Output of a DFT surrogate for real and hypothetical materials.

Compound	Symmetry	Method	Result
Zr2Ti4Si3Ge3	P21/m	ML-r²SCAN	α_V/3 at 300 K 8.8 ×10⁻⁶ K⁻¹
YZr2Sc	Cmcm, #63	ML-r2SCAN, quasi-harmonic to first order	average linear CTE at 300 K (r2SCAN) 8.7 ×10⁻⁶ K⁻¹
Mg2P2O7	P4_2/ncm, #138	ML-r2SCAN, quasi-harmonic to first order	average linear CTE at 300 K (r2SCAN) 6.9 ×10⁻⁶ K⁻¹
YCuO2	R-3m	ML-r2SCAN, quasi-harmonic to first order	average linear CTE at 300 K (r2SCAN) 2.3 ×10⁻⁶ K⁻¹
VFe4Si2	P4_2/mnm, #136	ML-r²SCAN	α_V/3 at 300 K 10.8 ×10⁻⁶ K⁻¹
Y3Ni25	P-3m1, #164	ML-r2SCAN, quasi-harmonic to first order	average linear CTE at 300 K (r2SCAN) 11.1 ×10⁻⁶ K⁻¹
MgAs2O4	P4_2/mbc, #135	ML-r²SCAN	α_V/3 at 300 K 10.2 ×10⁻⁶ K⁻¹
Rb2Mo2O7	P-3m1, #164	ML-r²SCAN	α_V/3 at 300 K 22.5 ×10⁻⁶ K⁻¹